# Surrogate-model predictions

stack of two La$_2$GeI$_2$ monolayers; ML-r2SCAN+rVV10 (remark: this method failed a lab check); work of separation: 0.20 J/m^2
(10$\bar{1}$4)-oriented rhombohedral Pd$_2$V$_3$Zn surface (space group R$\bar{3}$m); ML-r²SCAN; specific surface energy: 2.0 J/m^2
Sc3Ir2Zn (space group P4/mmm); ML-r²SCAN; shear modulus: 68 GPa
LaPd on amorphous HfO2 with 4.5 O/nm² between them; ML-r²SCAN (remark: a learned potential made the glass); work per unit area to separate the interface without relaxation: 3.4 J/m^2